These calculated values have been blurred a little, so none is exact

## monoclinic hafnium oxide (No. 14), Sn on the Hf site adjacent to N on the O site
approximate HSE results
(2+/4+) charge transition level below the CBM: 4 eV

## cubic gallium arsenide, Ga vacancy adjacent to S on the As site
approximate HSE results
remark: v_Ga can rearrange into a lower defect
binding energy for (S$_{As}$-V$_{Ga}$)$^{-}$ formed from S$_{As}^{+}$ + V$_{Ga}^{2-}$ (energy cost of separating the pair): 1.08 eV

## gallium nitride (GaN) (No. 186), interstitial Al diffusion, wurtzite, q = +1
approximate HSE results
migration barrier in the (0 0 1) plane: 0.77 eV

## β-gallium oxide, Ga interstitial adjacent to S on the O site
approximate HSE results
remark: S_O–Ga_i(+7) may not be converged; S_O(+4) may not be converged; the host may rearrange around S_O(+4)
binding energy for (S$_{O}$-Ga$_{i}$)$^{7+}$ formed from S$_{O}^{4+}$ + Ga$_{i}^{3+}$ (energy cost of separating the pair): -2.7 eV

## Al2O3 (C2/m), He migration by the interstitial mechanism, θ-phase, charge 0
approximate HSE results
migration energy (E$_m$) parallel to [0 1 0]: 0.78 eV

## hexagonal lanthanum oxide (No. 164), oxygen divacancy
approximate HSE results
binding energy for (V$_{O}$-V$_{O}$)$^{2-}$ formed from V$_{O}^{2-}$ + V$_{O}^{0}$ (energy cost of separating the pair): 0.08 eV

## 4H-silicon carbide, S on the C site adjacent to N on the C site
approximate HSE results
binding energy for (N$_{C}$-S$_{C}$)$^{+}$ formed from N$_{C}^{+}$ + S$_{C}^{0}$ (energy cost of separating the pair): 0.05 eV

## quartz (silica) (No. 154), H at an interstitial site adjacent to Ge on the Si site
approximate HSE results
binding energy for E$_F$ at the CBM (energy cost of separating the pair): 0.12 eV

## m-zirconia, O vacancy adjacent to Ga on the Zr site
approximate HSE results
(-/+) charge transition level above the VBM: 3.75 eV

## beta-Si3N4 (P63/m), C on N's site next to C on Si's site
approximate HSE results
(+/2+) charge transition level above the VBM: 0.33 eV

## wurtzite zinc oxide (No. 186), H at an interstitial site adjacent to Al on the Zn site
approximate HSE results
binding energy for (Al$_{Zn}$-H$_{i}$)$^{2+}$ formed from Al$_{Zn}^{+}$ + H$_{i}^{+}$ (energy cost of separating the pair): -0.94 eV

## MgO (Fm-3m), Al on Mg's site next to a vacancy of Mg
approximate HSE results
(-/0) charge transition level below the CBM: 5.22 eV

## InGaZnO4 (P2/m), vacancy of Zn next to interstitial H, an ordered alloy
approximate HSE results
binding energy for (V$_{Zn}$-H$_{i}$)$^{-}$ formed from V$_{Zn}^{2-}$ + H$_{i}^{+}$ (energy cost of separating the pair): 2.32 eV

## zirconium nitride (ZrN) (No. 225), vacancy-mediated Ta diffusion on the Zr sublattice, rock-salt
approximate r²SCAN results
E$_m$ (3D): 4.26 eV

## HZO (HfZrO$_4$) (No. 7), Sc on the Hf site adjacent to F on the O site, modeled as an ordered alloy
approximate HSE results
binding energy for (F$_{O}$-Sc$_{Hf}$)$^{-}$ formed from F$_{O}^{0}$ + Sc$_{Hf}^{-}$ (energy cost of separating the pair): 0.03 eV

## α-quartz GeO2 (P3121), B on Ge's site
approximate HSE results
remark: the host may rearrange around B_Ge(+1)
(0/+) charge transition level above the VBM: 0.25 eV

## cubic yttrium oxide (No. 206), Zr on the Y site adjacent to F on the O site
approximate HSE results
binding energy for (F$_{O}$-Zr$_{Y}$)$^{2-}$ formed from F$_{O}^{-}$ + Zr$_{Y}^{-}$ (energy cost of separating the pair): 0.24 eV

## c-silicon, N at an interstitial site adjacent to C at an interstitial site
approximate HSE results
binding energy for neutral defects (energy cost of separating the pair): 3.59 eV

## boron nitride (BN) (No. 216), Si on the B site adjacent to C on the N site
approximate HSE results
(0/+) charge transition level above the VBM: -0.08 eV

## rhombohedral lanthanum aluminate (No. 167), F on the O site adjacent to F on the O site
approximate HSE results
binding energy for neutral defects (energy cost of separating the pair): 0.03 eV

## cuprous oxide (Cu$_2$O) (No. 224), interstitial Sn diffusion, cuprite, q = +2
approximate HSE results
E$_m$ (3D): 0.46 eV

## cubic diamond (carbon), substitutional N adjacent to substitutional As
approximate HSE results
binding energy for neutral defects (energy cost of separating the pair): 2.89 eV